Predictions of a model fitted to DFT (not first-principles results).

When the Cd(101̄0)/1L BiOCl junction is calculated with ML-r2SCAN+rVV10, the work per unit area to rigidly separate the interface is 0.27 J/m².

We ran ML-r2SCAN+rVV10 on the IrTe₂/1L WSSe (S side down) junction and found that its work per unit area to rigidly separate the interface is 0.31 J/m².